Machine-learning estimates, not calculations

{"formula": "Fm-3m Pb(100) on Pm-3m YZn(111)", "xc": "estimated r2SCAN+rVV10", "work of separation W_sep [J m⁻²]": 1.79}
{"formula": "trigonal NiTe2(0001)/α-Bi2Ti4O11(201) stack", "xc": "estimated r2SCAN+rVV10", "remark": "this method failed a lab check: work of separation", "work of separation W_sep [J m⁻²]": 0.3}
{"formula": "C40 TaGe2(10-11)/L10 MnPt(110) stack", "xc": "estimated r2SCAN+rVV10", "work of separation W_sep [J m⁻²]": 2.96}
{"formula": "cubic MgAg(100)/cubic GaP(110) stack", "xc": "estimated r2SCAN+rVV10", "remark": "this method failed a lab check: work of separation", "work of separation W_sep [J m⁻²]": 1.36}
{"formula": "hexagonal ZnO(11-20)/tetragonal Cs2HgO2(110) stack", "xc": "estimated r2SCAN+rVV10", "work of separation W_sep [J m⁻²]": 0.7}
{"formula": "Fm-3m Ca(111) on Fm-3m Au(100)", "xc": "estimated r2SCAN+rVV10", "work of separation W_sep [J m⁻²]": 2.66}
{"formula": "B2 TbMg(110)/cubic PbS(110) stack", "xc": "estimated r2SCAN+rVV10", "remark": "this method failed a lab check: work of separation", "work of separation W_sep [J m⁻²]": 1.88}
{"formula": "hexagonal ZrNi3(10-10)/cubic Si(100) stack", "xc": "estimated r2SCAN+rVV10", "remark": "this method failed a lab check: work of separation", "work of separation W_sep [J m⁻²]": 3.44}
{"formula": "Fe(110)–BaWO4(101) interface", "xc": "estimated r2SCAN+rVV10", "remark": "this method failed a lab check: a work of adhesion's change between two substrates", "work of separation W_sep [J m⁻²]": 0.62}
{"formula": "P6/mmm ThIr5(0001) on F-43m CdTe(111)A", "xc": "estimated r2SCAN+rVV10", "remark": "this method failed a lab check: work of separation", "work of separation W_sep [J m⁻²]": 2.16}
{"formula": "bcc Nb(110)/fcc Au(100) stack", "xc": "estimated r2SCAN+rVV10", "work of separation W_sep [J m⁻²]": 3.91}
{"formula": "Fm-3m La(110) on Pnma ZrGe(010)", "xc": "estimated r2SCAN+rVV10", "work of separation W_sep [J m⁻²]": 2.45}
{"formula": "P42/mnm MoO2(101) on Pm-3m CsCl(110)", "xc": "estimated r2SCAN+rVV10", "remark": "this method failed a lab check: work of separation", "work of separation W_sep [J m⁻²]": 0.62}
{"formula": "Pb(001)–Sr-terminated SrHfO3(101) interface", "xc": "estimated r2SCAN+rVV10", "remark": "this method failed a lab check: a work of adhesion's change between two substrates", "work of separation W_sep [J m⁻²]": 0.66}
{"formula": "monoclinic TiS3(001)/tetragonal RuIn3(101) stack", "xc": "estimated r2SCAN+rVV10", "work of separation W_sep [J m⁻²]": 0.96}
{"formula": "Pm-3m YMg(100) on P4/nmm SnO(001)", "xc": "estimated r2SCAN+rVV10", "remark": "this method failed a lab check: work of separation", "work of separation W_sep [J m⁻²]": 1.03}
{"formula": "cubic YMg(100)/sulvanite-type Cu3VSe4(100) stack", "xc": "estimated r2SCAN+rVV10", "remark": "this method failed a lab check: work of separation", "work of separation W_sep [J m⁻²]": 2.3}
{"formula": "P42/mnm SnO2(101) on P-3m1 La2O3(01-11)", "xc": "estimated r2SCAN+rVV10", "work of separation W_sep [J m⁻²]": 1.56}
{"formula": "cubic Si(100)/orthorhombic OsP2(101) stack", "xc": "estimated r2SCAN+rVV10", "work of separation W_sep [J m⁻²]": 2.55}
{"formula": "La(111)–C-terminated Ti3AlC(001) interface", "xc": "estimated r2SCAN+rVV10", "remark": "this method has passed no lab check, and failed one on pairs that react", "work of separation W_sep [J m⁻²]": 2.3}
{"formula": "bcc Ta(110)/orthorhombic InGaN2(100) [wurtzite (11-20)] stack", "xc": "estimated r2SCAN+rVV10", "remark": "this method failed a lab check: work of separation", "work of separation W_sep [J m⁻²]": 3.54}
{"formula": "cubic NbO(100)/cubic MgSe2(100) stack", "xc": "estimated r2SCAN+rVV10", "remark": "this method failed a lab check: work of separation", "work of separation W_sep [J m⁻²]": 2.49}
{"formula": "tetragonal Ta2Si(101)/orthorhombic Co2Si(001) stack", "xc": "estimated r2SCAN+rVV10", "work of separation W_sep [J m⁻²]": 4.49}
{"formula": "tetragonal Ti5Te4(110)/tetragonal Ti2N(110) stack", "xc": "estimated r2SCAN+rVV10", "work of separation W_sep [J m⁻²]": 2.15}
{"formula": "α-SnWO4(010)/rhombohedral RbLuSe2(10-14) stack", "xc": "estimated r2SCAN+rVV10", "work of separation W_sep [J m⁻²]": 0.37}
{"formula": "cubic FeRh(100)/γ′-Cu3Al(021) stack", "xc": "estimated r2SCAN+rVV10", "work of separation W_sep [J m⁻²]": 3.42}
{"formula": "tetragonal TiGa3(001)/hexagonal TiB2(0001) stack", "xc": "estimated r2SCAN+rVV10", "work of separation W_sep [J m⁻²]": 4.83}
{"formula": "orthorhombic SrNbO3(010)/orthorhombic CoB(210) stack", "xc": "estimated r2SCAN+rVV10", "work of separation W_sep [J m⁻²]": 2.8}
{"formula": "cubic Ir(100)/rock-salt ErAs(100) stack", "xc": "estimated r2SCAN+rVV10", "work of separation W_sep [J m⁻²]": 3.28}
{"formula": "cubic ZnSe(110)/hexagonal CaIn2P2(10-10) stack", "xc": "estimated r2SCAN+rVV10", "work of separation W_sep [J m⁻²]": 0.66}
{"formula": "Fm-3m KCl(100) on R-3m AgScO2(01-12)", "xc": "estimated r2SCAN+rVV10", "work of separation W_sep [J m⁻²]": 0.45}
{"formula": "cubic BP(111)B/2H-AgAlO2(10-10) stack", "xc": "estimated r2SCAN+rVV10", "work of separation W_sep [J m⁻²]": 1.04}